None of the values below was calculated or measured; each is a machine-learned estimate of what the named method would yield. Some random noise has been added.

If you need the segregation energy for substitutional N in the interfacial region of amorphous HfTiO4/Si(001) (remark: an idealized interface; a learned potential made the glass), ML-estimated r2SCAN gives about -1.9 eV.
With the ML-estimated r2SCAN functional, the segregation energy (final minus initial energy as the dopant leaves the semiconductor interior for the best interface site) for substitutional Si on the Ge site sitting between the Zr5Ge3 film and the Ge(111) surface (remark: an idealized interface) works out to about 0.2 eV.
With ML-estimated r2SCAN, the segregation energy (minimum dopant energy over interface sites minus its energy within the semiconductor) for one N atom in an interstitial position in the interfacial region of Mo3Si/Si(110) (remark: an idealized interface) is -1.6 eV.
Property: dopant segregation energy; system: substitutional N on the Si site placed at the La2Ni3-on-Si(001) interface (remark: an idealized interface); ML-estimated r2SCAN value: -2.4 eV.
In the ML-estimated r2SCAN description of an interface between GdSi and Si(110) containing an interstitial S atom (remark: an idealized interface), the interfacial segregation energy is about -4.56 eV.
As for one Li atom in an interstitial position at the interface of Si(110) with an overlayer of HfGe (remark: an idealized interface), the dopant segregation energy (positive if the dopant prefers the semiconductor interior to every interface site) with ML-estimated r2SCAN comes out at about -0.32 eV.
The short answer is that the ML-estimated r2SCAN segregation energy (minimum dopant energy over interface sites minus its energy within the semiconductor) for interstitial B located at the Si(110)/CoSi boundary (remark: an idealized interface) is -3.40 eV.
Note that the ML-estimated r2SCAN interfacial dopant segregation energy for the vanadium interstitial located at the Si(001)/amorphous Zr0.9Al0.1O1.95 boundary (remark: an idealized interface; a learned potential made the glass) is -0.4 eV.
Note that the ML-estimated r2SCAN interfacial dopant segregation energy for a substitutional S atom where Mo3P meets Si(111) (remark: an idealized interface) is about -2.1 eV.
For the N_i defect at the Si(001) face beneath a layer of Pt2Sn3 (remark: an idealized interface), ML-estimated r2SCAN gives the segregation energy (dopant energy at the best interface site minus that inside the semiconductor) as about -1.9 eV.
For substitutional B on the Si site at the boundary between Si(001) and a film of Lu5Si3 (remark: an idealized interface), the energy of segregation (dopant at the optimal interface site minus dopant in the semiconductor) at the ML-estimated r2SCAN level of theory is about -1.4 eV.
